Machine-learning estimates, not calculations

{"formula": "orthorhombic scandium monogermanide (111) on top of orthorhombic Hf3AlN(010)", "xc": "surrogate r2SCAN+rVV10", "work of separation [J/m²]": 3.05}
{"formula": "Pt(001) on MoN(0001) (δ-MoN structure)", "xc": "surrogate r2SCAN+rVV10", "remark": "this method has passed no lab check, and failed one on pairs that react", "work of separation [J/m²]": 3.16}
{"formula": "Sr(001) on HfN(110) (rock salt structure)", "xc": "surrogate r2SCAN+rVV10", "remark": "this method has passed no lab check, and failed one on pairs that react", "work of separation [J/m²]": 2.22}
{"formula": "hexagonal technetium(0001) on top of L21 Co2FeAl(100)", "xc": "surrogate r2SCAN+rVV10", "work of separation [J/m²]": 4.62}
{"formula": "α-Pt2Si(112) on top of orthorhombic germanium selenide (100)", "xc": "surrogate r2SCAN+rVV10", "remark": "this method failed a lab check: work of separation", "work of separation [J/m²]": 0.93}
{"formula": "tetragonal Nb3B2(100) on top of tetragonal praseodymium oxytelluride (101)", "xc": "surrogate r2SCAN+rVV10", "remark": "this method failed a lab check: work of separation", "work of separation [J/m²]": 1.71}
{"formula": "tetragonal Ti5Te4(110) on top of rhombohedral uranyl fluoride (0001)", "xc": "surrogate r2SCAN+rVV10", "remark": "this method failed a lab check: work of separation", "work of separation [J/m²]": 0.7}
{"formula": "P63/mmc WS2(0001) on P63/mmc SrAgP(10-10)", "xc": "surrogate r2SCAN+rVV10", "work of separation [J/m²]": 0.4}
{"formula": "cubic zirconium nitride (100) on top of cubic LaRu2(111)", "xc": "surrogate r2SCAN+rVV10", "work of separation [J/m²]": 2.22}
{"formula": "hexagonal hafnium diboride (11-20) on top of CsCl-type TmTl(110)", "xc": "surrogate r2SCAN+rVV10", "work of separation [J/m²]": 2.94}
{"formula": "rutile ruthenium dioxide (110) on top of cubic gallium nitride (100)", "xc": "surrogate r2SCAN+rVV10", "remark": "this method failed a lab check: work of separation", "work of separation [J/m²]": 4.24}
{"formula": "cubic ZrMo2(110) on top of hexagonal vanadium aluminum carbide (0001)", "xc": "surrogate r2SCAN+rVV10", "work of separation [J/m²]": 4.54}
{"formula": "tetragonal titanium trialuminide (001) on top of tetragonal zinc gallium telluride (100)", "xc": "surrogate r2SCAN+rVV10", "remark": "this method failed a lab check: work of separation", "work of separation [J/m²]": 1.28}
{"formula": "rock-salt terbium monotelluride (100) on top of orthorhombic YGe3(010)", "xc": "surrogate r2SCAN+rVV10", "work of separation [J/m²]": 1.47}
{"formula": "fcc nickel(110) on top of orthorhombic dicobalt silicide (100)", "xc": "surrogate r2SCAN+rVV10", "work of separation [J/m²]": 5.15}
{"formula": "cubic BaNbO3(100) on top of cubic MgAg(100)", "xc": "surrogate r2SCAN+rVV10", "work of separation [J/m²]": 1.21}